Source of all values: a machine-learned model estimating the named method's output, not calculations or measurements. Some random noise has been added.

What does ML-estimated r2SCAN give for the bulk-to-interface transfer energy (dopant energy at the best interface site minus that in the semiconductor) of the V₃B₂/Si (111) heterointerface hosting an extra Au atom between lattice sites (remark: an idealized interface)? -2.5 eV.
The segregation energy per dopant atom that ML-estimated r2SCAN assigns to an interstitial Fe atom sitting between the La (fcc) film and the Si (001) surface (remark: an idealized interface) is about -1.81 eV.
Note on Al substituting for Si at the Si (111) face beneath a layer of V₃Pd (remark: an idealized interface): interfacial segregation energy (energy at the preferred interface site, taking the semiconductor interior as zero) with ML-estimated r2SCAN is -2.1 eV.
The short answer is that the ML-estimated r2SCAN bulk-to-interface transfer energy (dopant energy at the best interface site minus that in the semiconductor) for an interstitial Fe atom at the junction of In and Si (110) (remark: an idealized interface) is -1.35 eV.
For the segregation energy per atom (most stable interface position minus a position inside the semiconductor) of one H atom in an interstitial position at the plane of contact between V₂B₃ and Si (001) (remark: an idealized interface), ML-estimated r2SCAN yields about -1.11 eV.
If you need the interfacial segregation energy for an interface between Os and Ge (001) containing a substitutional Sn atom (remark: an idealized interface), ML-estimated r2SCAN gives 0.1 eV.
With ML-estimated r2SCAN, the best-site segregation energy (interface minus semiconductor interior) for the Zn_Si substitutional defect at the interface between LaIr₅ and Si (111) (remark: an idealized interface) is -2.68 eV.
